# Predictions of a model fitted to DFT for materials that may not exist (not first-principles results)

Y4Th16Se5S15 in I-42m by ML-r2SCAN, quasi-harmonic to first order => mean linear thermal expansion at 300 K by r2SCAN 9 10⁻⁶/K
CaB2O4(IV) by ML-r2SCAN+rVV10, quasi-harmonic to first order => mean linear thermal expansion at 300 K by r2SCAN 11 10⁻⁶/K
Gd3FeO6 in R-3 by ML-r²SCAN => mean linear thermal expansion at 300 K 8 ppm/K
Ta3Nb3Sb2 in Pmm2 by ML-r2SCAN, quasi-harmonic to first order => mean linear thermal expansion at 300 K by r2SCAN 7 10⁻⁶/K
ThAgHg in P2/m by ML-r²SCAN => mean linear thermal expansion at 300 K 14 ppm/K
Sr3MgGe2O8 in C2/c by ML-r²SCAN => mean linear thermal expansion at 300 K 12 ppm/K
Zn5Te4S in R3m by ML-r²SCAN => mean linear thermal expansion at 300 K 9 ppm/K
Al2YO3 in P-3m1 by ML-r2SCAN+rVV10, quasi-harmonic to first order => mean linear thermal expansion at 300 K by r2SCAN 7 10⁻⁶/K
La4CoPt in Amm2 by ML-r2SCAN, quasi-harmonic to first order => mean linear thermal expansion at 300 K by r2SCAN 10 10⁻⁶/K
Ca2Si2Sb3P in C2 by ML-r2SCAN+rVV10, quasi-harmonic to first order => mean linear thermal expansion at 300 K by r2SCAN 10 10⁻⁶/K
CrN in Fm-3m by ML-r²SCAN => mean linear thermal expansion at 300 K 6 ppm/K
VNi8B2 in C2/m by ML-r²SCAN => mean linear thermal expansion at 300 K 10 ppm/K
In3BN4 in Cm by ML-r²SCAN => mean linear thermal expansion at 300 K 5 ppm/K
LaSn7O12 in Im-3 by ML-r²SCAN => mean linear thermal expansion at 300 K 8 ppm/K
triclinic CaSi2O5 by ML-r²SCAN => mean linear thermal expansion at 300 K 8 ppm/K
Ca2CuP2O8 in Imm2 by ML-r²SCAN => mean linear thermal expansion at 300 K 10 ppm/K
BaNa2Sn2Mo2 in R-3m by ML-r²SCAN => mean linear thermal expansion at 300 K 19 ppm/K
CoV2O6 in P2_1/c by ML-r2SCAN, quasi-harmonic to first order => mean linear thermal expansion at 300 K by r2SCAN 10 10⁻⁶/K
Hf8GeSi7 in P-1 by ML-r2SCAN, quasi-harmonic to first order => mean linear thermal expansion at 300 K by r2SCAN 8 10⁻⁶/K
WRu4Al4 in I4/mmm by ML-r2SCAN, quasi-harmonic to first order => mean linear thermal expansion at 300 K by r2SCAN 7 10⁻⁶/K
BaRh6B4 in P6/mmm by ML-r2SCAN, quasi-harmonic to first order => mean linear thermal expansion at 300 K by r2SCAN 8 10⁻⁶/K
Mn5FeIr3 in Cmcm by ML-r²SCAN => mean linear thermal expansion at 300 K 10 ppm/K
Cu2Zr2O5 in C2 by ML-r2SCAN, quasi-harmonic to first order => mean linear thermal expansion at 300 K by r2SCAN 4 10⁻⁶/K
LaCuGe in P6_3/mmc by ML-r2SCAN, quasi-harmonic to first order => mean linear thermal expansion at 300 K by r2SCAN 11 10⁻⁶/K